Surrogate-model predictions for materials that may not exist.

Calculations on amorphous Mg₂₂.₇Si₁₂.₄Ta₆.₂O₅₀.₅N₈.₂ with ML-DFT-r2SCAN (remark: a learned potential made the glass) yield a formation energy of -2.6 eV per atom.